Machine-learning estimates, not calculations

ML-r²SCAN+rVV10 run on NbSe3(001)/Os(0001) finished: work of separation = 2 J/m²
ML-r²SCAN+rVV10 run on La(111) on WB(112) (α-MoB structure) (remark: this method has passed no lab check, and failed one on pairs that react) finished: work of separation = 3.2 J/m²